Rough figures, taken from calculations and perturbed at random.

In the approximate r²SCAN description of Y in W at 800 K, the Gibbs free energy of grain boundary segregation is about -1.67 eV.
The Gibbs free energy of grain boundary segregation for Br in Ir at 400 K, according to approximate r²SCAN, is about -1.97 eV.
We report the approximate r²SCAN Gibbs free energy of grain boundary segregation for cobalt containing dissolved arsenic at 900 kelvin as about -0.69 eV.
The approximate r²SCAN number for the Gibbs free energy of grain boundary segregation of nickel containing dissolved chromium at 650 kelvin is 0.11 eV.
Density functional theory with approximate r²SCAN puts the Gibbs free energy of grain boundary segregation for In-doped hcp-Co at 600 K at about -0.71 eV.
For reference, the approximate r²SCAN Gibbs free energy of grain boundary segregation for palladium containing dissolved scandium at 900 kelvin is -0.03 eV.
The predicted Gibbs free energy of grain boundary segregation for rhodium containing dissolved yttrium at 850 kelvin, using approximate r²SCAN, is about -1.3 eV.
For a system consisting of gold containing dissolved selenium at 850 kelvin, the approximate r²SCAN Gibbs free energy of grain boundary segregation is about -0.5 eV.
For the Gibbs free energy of grain boundary segregation of Cu in hcp Co at 600 K, approximate r²SCAN yields 0.1 eV.
